Estimates from a network trained on simulations for known or invented materials

| Compound | Space group | System | Functional | Remark | Charge-state transition level (-/0) referenced to the VBM [eV] |
|---|---|---|---|---|---|
| CaAl2O4 | P21/m | Ca-site Si | ML-DD-RSH-CAM | further charges may be stable | 7.21 |
| C7H6CuIN4 | C2 | I-site Te | ML-r2SCAN with HSE06 band edges | further charges may be stable | 1.41 |
| CdZn2S3 | Fdd2 | Cd on Zn's site | ML-r2SCAN+rVV10 with HSE06 band edges | further charges may be stable | 3.20 |
| LaSb3O9 | Cmcm | O-site Y | ML-HSE06 hybrid DFT | further charges may be stable | 3.38 |
| Li2O | Pnma | O-site C | ML-r2SCAN with HSE06 band edges | further charges may be stable | 3.75 |
| Ga2SeS | P321 | S vacancy | ML-DD-RSH-CAM | further charges may be stable | 1.85 |
| WMoS4 | Cmm2 | As on S's site | ML-r2SCAN+rVV10 with HSE06 band edges | further charges may be stable | 0.10 |
| PdGeO4 | C2/m | Pd-site Er | ML-HSE06 hybrid DFT | further charges may be stable; 4f levels left out | 1.01 |
| Y3Cu3As4 | I-43d | Cu-site Sc | ML-r2SCAN with HSE06 band edges | further charges may be stable | 0.87 |
| Ba6SrZr(BO3)6 | R-3 | Sr-site Li | ML-DD-RSH-CAM | further charges may be stable | 2.31 |
| Au2(TeO3)2(TeO4) | Cmc21 | Au-site Cd | ML-r2SCAN+rVV10 with HSE06 band edges | further charges may be stable | 0.89 |
| LiTaO2 | P63/mmc | O-site F | ML-HSE06 hybrid DFT | further charges may be stable | 1.73 |
| CaGa2N2 | Pnnm | Ca vacancy | ML-r2SCAN with HSE06 band edges | further charges may be stable | 0.08 |
| Dy2Mo2O9 | P-1 | H interstitial defect | ML-DD-RSH-CAM | further charges may be stable; 4f levels left out | 5.04 |
| CaSiO3 | R-3 | O-site S | ML-HSE06 hybrid DFT | further charges may be stable | 6.36 |
| Pr2O3 | P-3m1 | O-site F | ML-HSE06 hybrid DFT | further charges may be stable; 4f levels left out | 5.14 |
| S | P3121 | substitutional P impurity | ML-r2SCAN+rVV10 with HSE06 band edges | further charges may be stable | 1.38 |
| As2Hf2O9 | P-1 | Hf-site Nb | ML-DD-RSH-CAM | further charges may be stable | 6.03 |
| kappa-Al2O3 | - | Al-site Nb | ML-r2SCAN with HSE06 band edges | further charges may be stable | 5.98 |
| SrGa2Ge2O8 | P21/c | Ga-site Co | ML-r2SCAN with HSE06 band edges | further charges may be stable | 3.64 |
| AlIrO3 | P63/mmc | Ir vacancy | ML-DD-RSH-CAM | further charges may be stable | 1.49 |
| Al2SiO5 | Cc | O on Si's site | ML-r2SCAN with HSE06 band edges | further charges may be stable | 3.30 |
| Zn3In2Se6 | R3 | In-site Mg | ML-r2SCAN+rVV10 with HSE06 band edges | further charges may be stable | 0.31 |
| SrLaMgTaO6 | Pc | C on O's site | ML-r2SCAN with HSE06 band edges | further charges may be stable | 3.05 |
| SrNb2O6 | Pbcn | native Nb interstitial | ML-r2SCAN with HSE06 band edges | further charges may be stable | 4.35 |
| TiSnO4 | I41md | Al on Ti's site | ML-HSE06 hybrid DFT | further charges may be stable | 0.41 |
| MgHgZn2Te4 | I-42m | Hg-site Ni | ML-r2SCAN+rVV10 with HSE06 band edges | further charges may be stable | 1.22 |
| WN2 | Fd-3m | Ta on W's site | ML-HSE06 hybrid DFT | further charges may be stable | 0.29 |
| Be5SeS4 | Cm | S vacancy | ML-r2SCAN with HSE06 band edges | further charges may be stable | 3.49 |
| Gd4Si3S12 | R3c | native Gd interstitial | ML-r2SCAN with HSE06 band edges | further charges may be stable | 2.99 |
| In2GeSe | I-42d | Ge-site B | ML-HSE06 hybrid DFT | further charges may be stable | 0.04 |